Properties predicted by machine learning for materials that may not exist (not first-principles results):

1. ScN(001) covered by Rh(001): ML-r²SCAN+rVV10 metal–substrate distance 2.13 Å
2. PtSiS in P2<sub>1</sub>3: ML-r2SCAN estimated band gap volume deformation potential -2.50 eV
3. HfTa(PO<sub>4</sub>)<sub>3</sub> in R3c: ML-r2SCAN lattice contribution to the permittivity ε<sub>latt</sub> 6.5
4. Ba<sub>2</sub>Pt<sub>9</sub>Ag<sub>16</sub> in R3m: ML-r2SCAN electronic density of states N(E<sub>F</sub>) with SO coupling 0.342 per eV per atom
5. CaHf<sub>2</sub>Ti<sub>2</sub>Ga<sub>2</sub>O<sub>12</sub> in P2<sub>1</sub>/m: ML-r²SCAN+U elastic stiffness C11 289 GPa
6. Fe<sub>2</sub>CoPd<sub>2</sub> in I4/mmm: ML-r2SCAN solar absorptance α<sub>s</sub> (opaque) 33.6 %
7. Ba3IrO5 in P4/mbm: ML-r2SCAN optical absorption per unit volume of a small spherical particle in water between 700 and 1350 nm 2.84 μm²/μm³
8. AcGaMoO<sub>6</sub> in R-3m: ML-r2SCAN splitting of the top two valence bands 0.171 eV
9. K<sub>3</sub>Li<sub>6</sub>P<sub>3</sub>Se<sub>8</sub>S<sub>4</sub> in P2<sub>1</sub>/c: ML-r²SCAN+rVV10 phonon free energy F<sub>ph</sub>(600 K) -143 meV/atom
10. SSb<sub>2</sub>P in P4mm: ML-r²SCAN+rVV10 optical reflectivity R at 450 nm 58.7 %
11. MnGeSe in Pca2<sub>1</sub>: ML-r2SCAN binding energy per atom relative to free atoms (SOC included) 3.48 eV per atom
12. Ca<sub>5</sub>Al<sub>2</sub>F in P3<sub>1</sub>: ML-r2SCAN average interband ε₂ between 800 and 2500 nm 26.1